Values estimated by a neural network for possibly hypothetical materials (not calculations):

ML-r2SCAN shifted to the HSE06 gap run on potassium chlorosulfate [P-3m1] finished: ideal solar cell efficiency for a 0.5 μm thick absorber with direct absorption only = 0.0 %
ML-r2SCAN run on MgPdPtZn [Imm2] finished: reflectivity for light of wavelength 550 nm = 58.7 %